Machine-learning estimates, not calculations

- Cmcm VB(001) on I41/amd YSi2(001): estimated r2SCAN+rVV10 work of separation W_sep 3.95 J m-2
- film of CuAl2(101) on Ga(001): estimated r2SCAN+rVV10 work of separation W_sep 1.73 J m-2
- P21/m ZrTe3(001) on P63/m Ti3Se4(10-10): estimated r2SCAN+rVV10 work of separation W_sep 0.96 J m-2
- film of Fe(100) on Te2SO7(010): estimated r2SCAN+rVV10 (remark: this method failed a lab check: work of separation) work of separation W_sep 0.46 J m-2
- film of V3B4(001) on hexagonal Co(0001): estimated r2SCAN+rVV10 work of separation W_sep 4.9 J m-2
- Sc(0001) on top of C(001) (diamond structure): estimated r2SCAN+rVV10 (remark: this method failed its lab check) work of separation W_sep 4.77 J m-2
- film of Pt2Si(112) on Cu3TaSe4(110): estimated r2SCAN+rVV10 (remark: this method failed a lab check: work of separation) work of separation W_sep 1.12 J m-2
- film of Sr3BiN(110) on BaF2(110): estimated r2SCAN+rVV10 work of separation W_sep 0.72 J m-2
- Al3Sc(111) on top of Si-terminated Mo3Si(110) (A15 type): estimated r2SCAN+rVV10 (remark: this method has passed no lab check, and failed one on pairs that react) work of separation W_sep 2.74 J m-2
- film of PtCoO2(0001) on SrCl2(111): estimated r2SCAN+rVV10 (remark: this method failed a lab check: work of separation) work of separation W_sep 1.41 J m-2
- P63/mmc Hf(10-11) on P63/mmc K3Sb(10-10): estimated r2SCAN+rVV10 (remark: this method failed a lab check: work of separation) work of separation W_sep 0.92 J m-2
- film of RhTe(10-10) on AuSn(10-11): estimated r2SCAN+rVV10 work of separation W_sep 1.19 J m-2
- CuAu(101) on MoSi2(101) (molybdenum disilicide structure): estimated r2SCAN+rVV10 (remark: this method has passed no lab check, and failed one on pairs that react) work of separation W_sep 2.94 J m-2
- P42/mnm CrO2(100) on I4/mmm Ba2ZnN2(110): estimated r2SCAN+rVV10 (remark: this method failed a lab check: work of separation) work of separation W_sep 1.33 J m-2
- film of V3B2(110) on ErAs(100): estimated r2SCAN+rVV10 work of separation W_sep 2.73 J m-2
- film of ZrB2(11-20) on Rh(111): estimated r2SCAN+rVV10 work of separation W_sep 5.1 J m-2